| Formula | Theory | Interface energy [J/m²] |
|---|---|---|
| Ni2Ga3 on ZnO(10-10) | ML-DFT (r2SCAN) | 1.29 |
| HfIr3/6H-SiC(0001) | ML-DFT (r2SCAN) | 1.35 |